Estimated by a model fitted to DFT

Within surrogate HSE06 hybrid DFT, the copper-fluorine pair (Cu_{i}–F_{i}) in 4H-SiC (space group P63mc, no. 186) (remark: shallow levels aren't counted) is found to have a transition level ε(2+/0) measured down from the CBM of 2.62 eV.

Within estimated HSE06 hybrid DFT, the lithium-zirconium pair (Li_{Hf}–Zr_{Hf}) in baddeleyite-type HfO2 (remark: shallow levels aren't counted) is found to have a transition level ε(0/-) measured down from the CBM of 4.57 eV.